Machine-learning estimates for possibly hypothetical materials (not simulated directly):

formula; space group; case; theory; result
monoclinic Ag6Se2S; C2/c; -; ML-r2SCAN and r2SCAN+rVV10; static ε_r 15
tetragonal CaAg2O2; I4_1/amd; -; ML-DFT (r2SCAN); high-frequency dielectric constant ε_∞ (r2SCAN) 5.9
tetragonal Mn2GeO4 (manganese orthogermanate); P-42m; (100) slab; ML-DFT (r2SCAN); surface energy 1.0 J m-2
orthorhombic MgCoC2; Amm2; -; ML-DFT (r2SCAN); ω_p 2.0 eV